Machine-learning estimates, not calculations

crystal  symmetry  system  theory  result
GaP  -  missing P atom adjacent to Mn in an interstitial position  estimated HSE06  binding energy E$_{b}$ (energy cost of separating the pair) for $\mathrm{v_{P}}^{-}$ + $\mathrm{Mn_{i}}^{0}$ -> ($\mathrm{v_{P}}$-$\mathrm{Mn_{i}}$)$^{-}$ 1.95 eV
monoclinic HfO$_{2}$  -  substitutional Mn impurity at the Hf site adjacent to a missing O atom  ML-estimated HSE06  binding energy E$_{b}$ (energy cost of separating the pair) for $\mathrm{Mn_{Hf}}^{0}$ + $\mathrm{v_{O}}^{2+}$ -> ($\mathrm{Mn_{Hf}}$-$\mathrm{v_{O}}$)$^{2+}$ 0.47 eV
bromellite (BeO)  -  substitutional Ge impurity at the Be site adjacent to a missing Be atom  ML-estimated HSE06  binding energy E$_{b}$ (energy cost of separating the pair) for $\mathrm{Ge_{Be}}^{0}$ + $\mathrm{v_{Be}}^{2-}$ -> ($\mathrm{Ge_{Be}}$-$\mathrm{v_{Be}}$)$^{2-}$ 0.52 eV
diamond-cubic Ge  Fd-3m  Ni on Ge's site next to interstitial N  ML-predicted HSE06  binding energy E$_{b}$ (energy cost of separating the pair) for $\mathrm{Ni_{Ge}}^{2-}$ + $\mathrm{N_{i}}^{+}$ -> ($\mathrm{Ni_{Ge}}$-$\mathrm{N_{i}}$)$^{-}$ 1.35 eV
wurtzite GaN  P63mc  Sc on Ga's site next to interstitial Cu  surrogate HSE06  binding energy E$_{b}$ (energy cost of separating the pair) for p-type limit, E$_{F}$ = E$_{v}$ 0.28 eV
cuprite Cu$_{2}$O  -  substitutional F impurity at the O site adjacent to a substitutional P impurity at the O site  surrogate HSE06  binding energy E$_{b}$ (energy cost of separating the pair) for n-type limit, E$_{F}$ = E$_{c}$ -0.14 eV
rhombohedral AlLaO$_{3}$  -  substitutional Na impurity at the La site adjacent to Fe in an interstitial position  estimated HSE06  binding energy E$_{b}$ (energy cost of separating the pair) for $\mathrm{Na_{La}}^{-}$ + $\mathrm{Fe_{i}}^{3+}$ -> ($\mathrm{Na_{La}}$-$\mathrm{Fe_{i}}$)$^{2+}$ 2.22 eV
cubic CaF$_{2}$  -  substitutional Ag impurity at the Ca site adjacent to a substitutional Na impurity at the Ca site  ML-estimated HSE06  binding energy E$_{b}$ (energy cost of separating the pair) for $\mathrm{Ag_{Ca}}^{+}$ + $\mathrm{Na_{Ca}}^{0}$ -> ($\mathrm{Ag_{Ca}}$-$\mathrm{Na_{Ca}}$)$^{+}$ 0.57 eV
monoclinic ZrO2  P21/c  Li on Zr's site next to S on O's site  ML-predicted HSE06  binding energy E$_{b}$ (energy cost of separating the pair) for $\mathrm{Li_{Zr}}^{-}$ + $\mathrm{S_{O}}^{4+}$ -> ($\mathrm{Li_{Zr}}$-$\mathrm{S_{O}}$)$^{3+}$ 5.12 eV
ordered Hf$_{0.5}$Zr$_{0.5}$O$_{2}$  No. 7  substitutional Ge impurity at the Zr site adjacent to a missing Zr atom, long-range-ordered alloy  estimated HSE06  binding energy E$_{b}$ (energy cost of separating the pair) for $\mathrm{Ge_{Zr}}^{0}$ + $\mathrm{v_{Zr}}^{-}$ -> ($\mathrm{Ge_{Zr}}$-$\mathrm{v_{Zr}}$)$^{-}$ 0.63 eV
alpha-quartz SiO$_{2}$  No. 154  substitutional As impurity at the Si site adjacent to a substitutional Sb impurity at the Si site  ML-estimated HSE06  binding energy E$_{b}$ (energy cost of separating the pair) for E$_{F}$ = E$_{v}$ + E$_{g}$/2 1.02 eV
InP  -  substitutional N impurity at the P site adjacent to a substitutional Re impurity at the In site  ML-predicted HSE06  binding energy E$_{b}$ (energy cost of separating the pair) for $\mathrm{N_{P}}^{0}$ + $\mathrm{Re_{In}}^{0}$ -> ($\mathrm{N_{P}}$-$\mathrm{Re_{In}}$)$^{0}$ 0.22 eV
2H-WSe2  P63/mmc  Cl on Se's site next to Li on W's site  ML-predicted HSE06  binding energy E$_{b}$ (energy cost of separating the pair) for p-type limit, E$_{F}$ = E$_{v}$ 1.32 eV
α-quartz GeO2  P3121  As on O's site next to interstitial K  ML-HSE06  binding energy E$_{b}$ (energy cost of separating the pair) for $\mathrm{As_{O}}^{-}$ + $\mathrm{K_{i}}^{-}$ -> ($\mathrm{As_{O}}$-$\mathrm{K_{i}}$)$^{2-}$ 0.41 eV
3C-SiC  -  substitutional Te impurity at the Si site adjacent to Cr in an interstitial position  surrogate HSE06  binding energy E$_{b}$ (energy cost of separating the pair) for neutral defects 0.45 eV
ZnGaInO$_{4}$  No. 10  substitutional Ag impurity at the Zn site adjacent to a substitutional Ti impurity at the Zn site, long-range-ordered alloy  estimated HSE06  binding energy E$_{b}$ (energy cost of separating the pair) for neutral defects 2.84 eV
MgO  Fm-3m  P on Mg's site next to interstitial Ni  ML-estimated HSE06  binding energy E$_{b}$ (energy cost of separating the pair) for $\mathrm{P_{Mg}}^{+}$ + $\mathrm{Ni_{i}}^{0}$ -> ($\mathrm{P_{Mg}}$-$\mathrm{Ni_{i}}$)$^{+}$ 1.36 eV
cubic Y$_{2}$O$_{3}$  -  substitutional C impurity at the Y site adjacent to a substitutional Ca impurity at the Y site  estimated HSE06  binding energy E$_{b}$ (energy cost of separating the pair) for $\mathrm{C_{Y}}^{2+}$ + $\mathrm{Ca_{Y}}^{-}$ -> ($\mathrm{C_{Y}}$-$\mathrm{Ca_{Y}}$)$^{+}$ 1 eV
Si  -  Ga on a lattice site adjacent to vanadium in an interstitial position  ML-HSE06  binding energy E$_{b}$ (energy cost of separating the pair) for $\mathrm{Ga_{Si}}^{-}$ + $\mathrm{vanadium_{i}}^{+}$ -> ($\mathrm{Ga_{Si}}$-$\mathrm{vanadium_{i}}$)$^{0}$ 0.66 eV
GaAs  -  substitutional Ge impurity at the Ga site adjacent to a substitutional La impurity at the Ga site  estimated HSE06  binding energy E$_{b}$ (energy cost of separating the pair) for neutral defects 0.06 eV
bixbyite In2O3  Ia-3  P on In's site next to interstitial F  surrogate HSE06  binding energy E$_{b}$ (energy cost of separating the pair) for $\mathrm{P_{In}}^{2+}$ + $\mathrm{F_{i}}^{-}$ -> ($\mathrm{P_{In}}$-$\mathrm{F_{i}}$)$^{+}$ 1.11 eV
theta-Al2O3  C2/m  Cu on Al's site next to a vacancy of Al  estimated HSE06  binding energy E$_{b}$ (energy cost of separating the pair) for $\mathrm{Cu_{Al}}^{0}$ + $\mathrm{v_{Al}}^{0}$ -> ($\mathrm{Cu_{Al}}$-$\mathrm{v_{Al}}$)$^{0}$ 0.58 eV
AlN  -  missing Al atom adjacent to Fe in an interstitial position  estimated HSE06  binding energy E$_{b}$ (energy cost of separating the pair) for neutral defects 5.56 eV
zinc-blende ZnS  F-43m  Zr on Zn's site next to interstitial F  surrogate HSE06  binding energy E$_{b}$ (energy cost of separating the pair) for $\mathrm{Zr_{Zn}}^{2+}$ + $\mathrm{F_{i}}^{-}$ -> ($\mathrm{Zr_{Zn}}$-$\mathrm{F_{i}}$)$^{+}$ 1.25 eV
HfSiO$_{4}$  No. 141  substitutional Cd impurity at the Si site adjacent to C in an interstitial position  surrogate HSE06  binding energy E$_{b}$ (energy cost of separating the pair) for neutral defects 6.07 eV
C  Fd-3m  O on C's site next to interstitial Cu  ML-predicted HSE06  binding energy E$_{b}$ (energy cost of separating the pair) for $\mathrm{O_{C}}^{0}$ + $\mathrm{Cu_{i}}^{+}$ -> ($\mathrm{O_{C}}$-$\mathrm{Cu_{i}}$)$^{+}$ 1.99 eV
beta-Si$_{3}$N$_{4}$  -  substitutional Mg impurity at the Si site adjacent to Fe in an interstitial position  ML-HSE06  binding energy E$_{b}$ (energy cost of separating the pair) for neutral defects 5.03 eV
hexagonal La$_{2}$O$_{3}$  No. 164  substitutional Al impurity at the La site adjacent to Na in an interstitial position  surrogate HSE06  binding energy E$_{b}$ (energy cost of separating the pair) for neutral defects 0.85 eV
2H-MoS$_{2}$  No. 194  substitutional Be impurity at the Mo site adjacent to a substitutional Ca impurity at the Mo site  ML-HSE06  binding energy E$_{b}$ (energy cost of separating the pair) for $\mathrm{Be_{Mo}}^{-}$ + $\mathrm{Ca_{Mo}}^{2-}$ -> ($\mathrm{Be_{Mo}}$-$\mathrm{Ca_{Mo}}$)$^{3-}$ 0.46 eV
tungstenite (WS$_{2}$)  No. 194  substitutional Sc impurity at the W site adjacent to a substitutional Ta impurity at the W site  estimated HSE06  binding energy E$_{b}$ (energy cost of separating the pair) for $\mathrm{Sc_{W}}^{2-}$ + $\mathrm{Ta_{W}}^{-}$ -> ($\mathrm{Sc_{W}}$-$\mathrm{Ta_{W}}$)$^{3-}$ -1.08 eV
cubic BN  -  substitutional In impurity at the B site adjacent to a substitutional P impurity at the N site  ML-estimated HSE06  binding energy E$_{b}$ (energy cost of separating the pair) for $\mathrm{In_{B}}^{0}$ + $\mathrm{P_{N}}^{+}$ -> ($\mathrm{In_{B}}$-$\mathrm{P_{N}}$)$^{+}$ 0.18 eV
rutile SnO$_{2}$  No. 136  substitutional Lu impurity at the Sn site adjacent to a substitutional N impurity at the O site  surrogate HSE06  binding energy E$_{b}$ (energy cost of separating the pair) for neutral defects 0.45 eV